Surrogate-model predictions

- monoclinic Ga2O3, extra Ga atom between lattice sites with Re substituting for Ga as its nearest neighbour: surrogate HSE06 reaction energy gain for Re_Ga(+2) + Ga_i(+3) → Re_Ga–Ga_i(+5) -1.67 eV
- ferroelectric orthorhombic HfO2, S on O's site next to Si on O's site: ML-HSE06 binding energy (positive if they attract) (S_O(-2) + Si_O(-2) → S_O–Si_O(-4)) 0.38 eV
- θ-Al2O3, complex of substitutional gallium on the aluminum sublattice and manganese replacing an aluminum atom: ML-predicted HSE06 reaction energy gain for Ga_Al(0) + Mn_Al(+2) → Ga_Al–Mn_Al(+2) -0.05 eV
- 4H-SiC, nearest-neighbor pair of an extra, interstitial nitrogen atom and sodium replacing a carbon atom: ML-HSE06 binding energy (positive if they attract) (Na_C(-2) + N_i(0) → Na_C–N_i(-2)) 1.14 eV